MgSb2 (P43212) by ML-r2SCAN+rVV10 => mean electron effective mass 0.5 electron masses
Ba4As2Te (Pnma) by ML-r2SCAN+rVV10 => mean electron effective mass 0.6 electron masses
Be2ZnH22C14O12 (P4mm) by ML-r2SCAN+rVV10 => mean electron effective mass 4 electron masses
BaSr2Y2Cu2PtO10 (Cm) by ML-r²SCAN => mean electron effective mass 13 electron masses
CsMg2(FeO3)Cl2 (R32) by ML-r²SCAN => mean electron effective mass 29 electron masses
KCdCl3 (Ama2) by ML-r2SCAN+rVV10 => mean electron effective mass 0.5 electron masses
KRbGa2Br8 (P-1) by ML-r2SCAN+rVV10 => mean electron effective mass 0.5 electron masses
ZnReF6 (P-31m) by ML-r2SCAN+U+rVV10 => mean electron effective mass 13 electron masses